Within ML-r²SCAN+rVV10, C21H15NP in P-1 is found to have a hole mass of 6.4 m_e.
Within ML-DFT-HSE06, Sc3SbO7 in C2221 is found to have a predicted band gap of 5.08 eV.
Within ML-DFT-r2SCAN, SnGe4Si5 in I-4 (temperature: 300) is found to have a mean lattice thermal conductivity with one isotope of each element at 300 K by the Boltzmann equation in r2SCAN of 54 W/(m K).
A neutral Se vacancy in Bi2SeS2 in C2/m (Se-rich) was studied in ML-r²SCAN+rVV10, where its formation energy equals 1.86 eV.